Rough figures, taken from calculations and perturbed at random

Formula; Symmetry; System; Functional; Remark; Result
4H-SiC; P63mc; Mg on Si's site next to Mg on Si's site; approximate DFT-HSE06; Mg_Si–Mg_Si can rearrange into a lower defect; transition level above valence band (-1/-2) 0.5 eV
monoclinic ZrO₂; -; Ge–F complex (Ge(Zr)–Fᵢ); approximate DFT-HSE06; "Ge_Zr–F_i(+2) can rearrange into a lower defect; Ge_Zr–F_i can rearrange into a lower defect; the host may rearrange around Ge_Zr–F_i(+2)"; transition level above valence band (+2/0) 0.43 eV
hexagonal GaN; -; As–Mn complex (As(N)–Mn(Ga)); approximate DFT-HSE06; -; transition level above valence band (0/-1) 1.62 eV
alpha-Al₂O₃; R-3c; Ge–O complex (Ge(Al)–Oᵢ); approximate DFT-HSE06; -; transition level above valence band (+2/+1) 0.76 eV
β-Si₃N₄; -; Mg–Ti complex (Mg(Si)–Ti(Si)); approximate DFT-HSE06; some electrons of Mg_Si–Ti_Si(-3) may be the host's own; transition level above valence band (-2/-3) 4.91 eV
ordered Hf₀.₅Zr₀.₅O₂; Pc; Si–Si complex (Si(Hf)–Si(Hf)), ordered alloy; approximate DFT-HSE06; -; transition level above valence band (+1/0) 1.26 eV
monoclinic HfO2; P21/c; Si on Hf's site next to W on Hf's site; approximate DFT-HSE06; -; transition level above valence band (0/-1) 5.17 eV
β-Ga2O3; C2/m; S on O's site next to Sn on Ga's site; approximate DFT-HSE06; -; transition level above valence band (+3/+1) 1.5 eV
HfSiO4; I41/amd; Si on Hf's site next to Si on Hf's site; approximate DFT-HSE06; -; transition level above valence band (+1/0) 0.92 eV
BN; F-43m; S on N's site next to Si on B's site; approximate DFT-HSE06; -; transition level above valence band (+2/+1) 3.9 eV
α-quartz SiO2; P3221; Hf on Si's site next to Zr on Si's site; approximate DFT-HSE06; -; transition level above valence band (0/-1) 7.09 eV
InGaZnO₄; P2/m; Li–Sn complex (Li(Zn)–Sn(In)), ordered alloy; approximate DFT-HSE06; -; transition level above valence band (+1/0) 0.11 eV
zinc-blende CdTe; F-43m; Ag on Cd's site; approximate DFT-HSE06; -; transition level above valence band (0/-1) 0.4 eV